Output of a DFT surrogate for possibly hypothetical materials.

amorphous Se-As-La-Sb (14 at.% As, 12 at.% La and 3 at.% Sb, balance Se) by ML-r2SCAN with HSE06's shift (remark: a learned potential made the glass; this method failed a lab check) => predicted optical band gap (Tauc) 1.58 eV